Estimated by a model fitted to DFT

Within ML-estimated r2SCAN+rVV10, trigonal ThCu₂P₂(101̄1)/monoclinic ScNbO₄(110) is found to have a work of separation of 1.1 J/m².